Estimated by a model fitted to DFT

formula  theory  remark  work of separation [J/m²]
Fm-3m Pd(111) on I-42d ZnSnAs2(110)  ML-estimated r2SCAN+rVV10  this method failed a lab check: work of separation  2.49
Cu3Au(111) on AlF3(11−20) (rhombohedral trifluoride structure)  ML-estimated r2SCAN+rVV10  this method failed a lab check: a work of adhesion's change between two substrates  0.3
Fm-3m TiN(100) grown on I-42m Cu<sub>2</sub>ZnSiTe<sub>4</sub>(001)  ML-estimated r2SCAN+rVV10  this method failed a lab check: work of separation  1.01
P-3m1 MgCl<sub>2</sub>(0001) grown on Fm-3m SrO(100)  ML-estimated r2SCAN+rVV10  -  0.25
P-1 Ca<sub>2</sub>V<sub>2</sub>O<sub>7</sub>(101) grown on Cmc2<sub>1</sub> Si<sub>2</sub>N<sub>2</sub>O(110)  ML-estimated r2SCAN+rVV10  -  1.43
Pt(111) on WO2(100) (tugarinovite structure)  ML-estimated r2SCAN+rVV10  this method has passed no lab check, and failed one on pairs that react  2
Fm-3m TbAs(100) on P-62m SrAs(10-10)  ML-estimated r2SCAN+rVV10  this method failed a lab check: work of separation  0.94
Pm-3m PdCu<sub>3</sub>(111) grown on Im-3m Cs(111)  ML-estimated r2SCAN+rVV10  -  0.95
Pca2<sub>1</sub> PtGeSe(100) grown on Pbam PbZrO<sub>3</sub>(001)  ML-estimated r2SCAN+rVV10  -  1.15
P4/nmm BaHCl(001) grown on I4/mmm Ba<sub>2</sub>ZrO<sub>4</sub>(001)  ML-estimated r2SCAN+rVV10  -  0.45
R-3m Bi(01-12) on P63/mmc CuAlO2(11-20)  ML-estimated r2SCAN+rVV10  this method failed a lab check: work of separation  0.45
Pm-3m Ti<sub>3</sub>AlN(100) grown on Fm-3m KI(110)  ML-estimated r2SCAN+rVV10  this method failed a lab check: work of separation  0.45
Im-3m Na(110) grown on Fm-3m K<sub>2</sub>O(110)  ML-estimated r2SCAN+rVV10  this method failed a lab check: work of separation  0.5
Fm-3m CoSi2(110) on Im-3m K(110)  ML-estimated r2SCAN+rVV10  -  1.34
Fm-3m Ag(110) grown on Fm-3m Co<sub>2</sub>FeAl(100)  ML-estimated r2SCAN+rVV10  -  2.91
Pm-3n Nb<sub>3</sub>Au(100) grown on P6<sub>3</sub>mc AlN(11-20)  ML-estimated r2SCAN+rVV10  this method failed a lab check: work of separation  3.17
I4/mcm CuAl<sub>2</sub>(101) grown on I4/mmm NbGa<sub>3</sub>(101)  ML-estimated r2SCAN+rVV10  -  2.89
I4/mmm MoSi<sub>2</sub>(101) grown on C2/c Cu<sub>6</sub>Sn<sub>5</sub>(001)  ML-estimated r2SCAN+rVV10  -  2.37
I4/mcm CoSn<sub>2</sub>(110) grown on P4/nmm SnO(001)  ML-estimated r2SCAN+rVV10  this method failed a lab check: work of separation  0.52
Ga(010) on top of N-terminated ε-Fe2N-type Ta<sub>2</sub>N(0001)  ML-estimated r2SCAN+rVV10  this method has passed no lab check, and failed one on pairs that react  1.58
Pm-3m LaCd(100) grown on P6/mmm SrPd<sub>5</sub>(10-10)  ML-estimated r2SCAN+rVV10  -  4.25
Pm-3m ZrRh3(111) on P63/mmc Mg(0001)  ML-estimated r2SCAN+rVV10  -  2.96
Sr(111) on ZrSi(111) (FeB structure)  ML-estimated r2SCAN+rVV10  this method has passed no lab check, and failed one on pairs that react  1.56
Tl(0001) on top of TaN-terminated ε-Fe2N-type Ta<sub>2</sub>N(10−11)  ML-estimated r2SCAN+rVV10  this method has passed no lab check, and failed one on pairs that react  1.43